Values estimated by a neural network for real and hypothetical materials (not first-principles results):

Calculations on Hf–Si–Zr–O glass (26.7 at.% Hf, 4 at.% Si, 2.7 at.% Zr and 66.7 at.% O) with ML-r2SCAN with HSE06's shift (remark: a learned potential made the glass; this method failed a lab check) yield an estimated band gap energy by the Tauc method of 5.50 eV.
Calculations on Rb2Na2ThO4 (C2/m) with ML-r²SCAN yield an effective mass of holes of 7.0 m_e.
Calculations on Co2AlSi2(11-20) (P-3m1) on top of Y2O3(10-1) (P2_1/m) with ML-r2SCAN+rVV10 with HSE06 band edges (remark: this method failed a lab check) yield a φBn of 1.98 eV.
With ML-r2SCAN+rVV10, quasi-harmonic to first order, we obtain for Ag2ZnSiTe4 (I-42m) an αV/3 at 300 K (r2SCAN) of 7.4 ppm/°C.
Calculations on a neutral Sb vacancy in Sc4AlZrSb4 (P63/mmc) (Sb-rich) with ML-r2SCAN+rVV10 yield a defect formation energy of 3.49 eV.
With ML-HSE06, we obtain for Zn2ZrO4 (Pbam) an ε∞ of 4.13.
With ML-r2SCAN+rVV10 with HSE06 band edges, we obtain for Fe on Ni's site in Rb2NiCl4 (I4/mmm) (remark: further charges may be stable) a (+/0) thermodynamic transition level above the valence band edge of 1.86 eV.
With ML-r²SCAN, we obtain for Hf7C5Cl4 (P-3m1) a K0 of 62 GPa.
Calculations on a dilute Nb solute in V (I4/mmm) with ML-r²SCAN yield an enthalpy of solution from the pure element of 0.28 eV.
With ML-r²SCAN, we obtain for TiSe on Si(001) an interface energy E_int of 1.22 J m-2.
Calculations on a (110) slab of Sr6Ca4Co3Ru2 (Immm) with ML-r²SCAN yield an O adsorption energy (r2SCAN) of -2.62 eV.
With ML-r2SCAN+rVV10 with HSE06 band edges, we obtain for the CuAlO2(11-20) (R-3m)/TiO2(100) (P4_2/mnm) interface a valence band offset ΔEv (positive if lower in the substrate) of 1.79 eV.